| compound | theory | remark | result |
|---|---|---|---|
| amorphous Y$_{24}$Al$_{16}$O$_{60}$ | ML-r2SCAN+rVV10 | a learned potential made the glass | formation energy -3.61 eV per atom |
| Si$_{0.09375}$Ge$_{0.84375}$Sn$_{0.0625}$/SiGe (Ge fraction 0.84375) heterostructure, pseudomorphic on Si$_{0.75}$Ge$_{0.25}$(001) | ML-HSE06 with spin–orbit coupling | this method failed a lab check | band offset CBM(second layer) − CBM(first layer) 0.01 eV |